Predictions of a model fitted to DFT for real and hypothetical materials (not simulated directly).

At the ML-r2SCAN level, crystalline Ni3V on amorphous ZrO2 (remark: a learned potential made the glass; this method failed a lab check) shows an effective work function of 4.16 eV.
At the ML-r2SCAN level, W3Ti on amorphous Al2O3 (remark: a learned potential made the glass; this method failed a lab check) shows an effective work function of 3.87 eV.
According to ML-r2SCAN, the a-HfSiO4/MoRu interface (remark: a learned potential made the glass; this method failed a lab check) has an effective work function of 4.30 eV.
According to ML-r2SCAN, the a-Al2O3/crystalline W3VN4 interface (remark: a learned potential made the glass; this method failed a lab check) has an effective work function of 5.13 eV.
According to ML-r2SCAN, the a-HfO2/crystalline V3TiN4 interface (remark: a learned potential made the glass; this method failed a lab check) has an effective work function of 3.97 eV.
At the ML-r2SCAN level, the a-Al2O3/Mg3Mn interface (remark: a learned potential made the glass; this method failed a lab check) shows an effective work function of 3.36 eV.
According to ML-r2SCAN, the a-ZrO2/crystalline TaCr interface (remark: a learned potential made the glass; this method failed a lab check) has an effective work function of 3.72 eV.
At the ML-r2SCAN level, the a-Al2O3/IrSi3 interface (remark: a learned potential made the glass; this method failed a lab check) shows an effective work function of 4.10 eV.
At the ML-r2SCAN level, crystalline Zr3TaN4 on amorphous ZrO2 (remark: a learned potential made the glass; this method failed a lab check) shows an effective work function of 3.73 eV.
At the ML-r2SCAN level, the a-HfO2/MnRu interface (remark: a learned potential made the glass; this method failed a lab check) shows an effective work function of 4.27 eV.
At the ML-r2SCAN level, Ti3Ta on amorphous ZrO2 with 4.5 O/nm² between them (remark: a learned potential made the glass; this method failed a lab check) shows an effective work function of 3.69 eV.
According to ML-r2SCAN, the a-HfSiO4/crystalline Ta3ZrN4 interface (remark: a learned potential made the glass; this method failed a lab check) has an effective work function of 4.80 eV.
According to ML-r2SCAN, AgMo on amorphous HfO2 (remark: a learned potential made the glass; this method failed a lab check) has an effective work function of 3.86 eV.
According to ML-r2SCAN, the a-ZrO2/Y3Ir interface (remark: a learned potential made the glass; this method failed a lab check) has an effective work function of 3.56 eV.
According to ML-r2SCAN, AgIn on amorphous HfO2 (remark: a learned potential made the glass; this method failed a lab check) has an effective work function of 3.96 eV.
At the ML-r2SCAN level, the a-ZrO2/crystalline NbPt interface (remark: a learned potential made the glass; this method failed a lab check) shows an effective work function of 4.08 eV.